Machine-learning estimates for real and hypothetical materials:

Calculations on trigonal YBP (space group P3m1) with ML-r2SCAN+rVV10 yield a ħω_p of 4.74 eV.
With ML-r2SCAN+rVV10 with HSE06 band edges, we obtain for CaSO₄(100)/Si(111), fit 3 a valence band offset of CaSO₄ with respect to Si of -4.63 eV.